However they are worded, all statements below give machine-learned estimates of the named method's results, not calculations or measurements. Some random noise has been added.

The short answer is that the ML-predicted r2SCAN bulk-to-interface transfer energy (dopant energy at the best interface site minus that in the semiconductor) for the Pd_i defect where ScNi2Ga meets Si(111) (remark: an idealized interface) is about -2.1 eV.
ML-predicted HSE06 puts the pair binding energy for the nearest-neighbour pair of Al at an interstitial site and C on the As sublattice in BAs (remark: all defects neutral) at 2.0 eV.
For an interface between Zr3In and Si(001) containing a single Sn atom replacing Si (remark: an idealized interface), ML-predicted r2SCAN gives the segregation energy (final minus initial energy as the dopant leaves the semiconductor interior for the best interface site) as about -0.6 eV.
The pair dissociation energy (energy needed to split the neutral pair into isolated neutral defects) that ML-predicted HSE06 assigns to zircon, ZrSiO4 containing Ga substituting for Zr and C occupying one O site as nearest neighbours is 2.7 eV.
As for S at an interstitial site directly beside one vanadium atom in place of a host Si atom in silicon, the binding energy (energy released when two neutral defects form a neutral pair) with ML-predicted HSE06 comes out at about 2.45 eV.
Entry for the Cu(111)/Pd2Si(10-11) (Fe2P structure) junction incorporating 5.9e14 S atoms per square centimetre (remark: this method has passed no lab check, and failed one on pairs that react): ML-predicted r2SCAN+rVV10 relaxed work of separation = 1.58 J/m2.
For one Pt atom in place of a host B atom and substitutional Zr on the B site in adjacent positions in the bulk hexagonal BN lattice, the binding energy (separated minus paired, all defects neutral) at the ML-predicted HSE06 level of theory is about 1.4 eV.
